Machine-learning estimates, not calculations

estimated HSE06 predicts that a complex of sodium replacing an indium atom and a Cl_i interstitial in zinc-blende InP (remark: shallow levels aren't counted) has a +1/0 level relative to the VBM of 0.1 eV.
ML-estimated HSE06 predicts that La substituting for Hf and Mo substituting for Hf on neighbouring sites in monoclinic HfO2 (P21/c) has a binding energy (positive if they attract) (La_Hf(-1) + Mo_Hf(0) → La_Hf–Mo_Hf(-1)) of 0.15 eV.
estimated r2SCAN gives the 0 state of diffusing Ag interstitials in Si (diamond-cubic) a diffusion barrier of 0.37 eV.
ML-predicted HSE06 gives the Nb_Al-W_Al complex in 2H-AlN a pair binding energy at total charge -1 of 1.22 eV.
surrogate r2SCAN gives migration of interstitial Co in LaAlO3 (R-3c) (rhombohedral, charge +3) an activation energy for migration of 2.6 eV.
ML-estimated HSE06 predicts that O-site As with an adjacent O vacancy in charge state +1 in bixbyite In2O3 has an energy barrier for diffusion (excluding formation) of 2.25 eV.
ML-predicted HSE06 gives the As_Cd-Co_i pair in zinc-blende CdTe a binding energy (positive if they attract) (Fermi level at mid-gap) of -0.01 eV.
ML-predicted HSE06 gives a complex of a Si_C substitution and a vacant Si site in 4H-SiC a pair binding energy (Si_C(+1) + v_Si(0) + h⁺ → Si_C–v_Si(+2)) of 3.52 eV.
surrogate HSE06 predicts that a Ti atom occupying a W site next to a Li_i interstitial in bulk 2H-WSe2 has a pair binding energy (Ti_W(-1) + Li_i(+1) → Ti_W–Li_i(0)) of 0.48 eV.
ML-hybrid DFT (HSE06) gives arsenic substituting for silicon adjacent to the vanadium interstitial in low quartz (SiO$_{2}$) (remark: shallow levels aren't counted) a (-1/-2) thermodynamic transition level above the valence band edge of 7.41 eV.
ML-predicted r2SCAN predicts that migration of interstitial F in Sc2O3 (Ia-3) (bixbyite, charge +1) has a rate-limiting migration barrier of 2.22 eV.
ML-predicted HSE06 predicts that Cl on C's site next to Si on C's site in C (Fd-3m) (remark: shallow levels aren't counted) has a thermodynamic charge transition level (0/-1) from the valence band of 4.28 eV.